Neural-network predictions

## FeF<sub>5</sub>As(110) surface [P4/mmm]
ML-r2SCAN meta-GGA results
surface energy: 0.2 J/m²

## ZnCd<sub>2</sub>Ga<sub>3</sub>HgS<sub>7</sub>(110) surface [I-42m]
ML-r2SCAN+rVV10 results
surface energy: 0.5 J/m²

## CaZrZn<sub>5</sub>Ga(111) surface [Fmm2]
ML-r2SCAN meta-GGA results
surface energy: 1.2 J/m²

## Sr<sub>4</sub>Ga<sub>2</sub>HfUO<sub>12</sub>(110) surface [P4/m]
ML-r2SCAN meta-GGA results
surface energy: 1.2 J/m²

## Pd2TiIn [P4/mmm], (111) surface
ML-r2SCAN meta-GGA results
surface energy: 1.3 J/m²

## Ti<sub>3</sub>SnNb<sub>2</sub>O<sub>13</sub>(101) surface [P2/m]
ML-r2SCAN+U results
surface energy: 0.9 J/m²

## Fr<sub>2</sub>SbH(100) surface [I4mm]
ML-r2SCAN+rVV10 results
surface energy: 0.2 J/m²

## LaYIn<sub>3</sub>(010) surface [Cmcm]
ML-r2SCAN meta-GGA results
surface energy: 0.8 J/m²

## Lu3La2Ga9 [Immm], (123) surface
ML-r2SCAN meta-GGA results
surface energy: 1.1 J/m²

## CeTeSe [Pnma], (210) surface
ML-r2SCAN+rVV10 results
surface energy: 0.6 J/m²

## Fe<sub>5</sub>Co<sub>24</sub>(01-1) surface [P-1]
ML-DFT (PBEsol) results
surface energy: 2.7 J/m²

## Ca<sub>2</sub>Pt<sub>6</sub>P(310) surface [C2/m]
ML-r2SCAN+rVV10 results
surface energy: 1.6 J/m²

## Al6ON5 [P3m1], (10-11) surface
ML-r2SCAN meta-GGA results
surface energy: 2.0 J/m²

## Mg<sub>3</sub>NbBe<sub>4</sub>Si<sub>4</sub>(10-10) surface [P-3m1]
ML-r2SCAN meta-GGA results
surface energy: 1.2 J/m²

## SrBe<sub>2</sub>B(31-1) surface [C2/m]
ML-DFT (PBEsol) results
surface energy: 0.9 J/m²

## NaGa<sub>2</sub>NbO<sub>6</sub>(010) surface [Cmcm]
ML-r2SCAN+rVV10 results
surface energy: 0.6 J/m²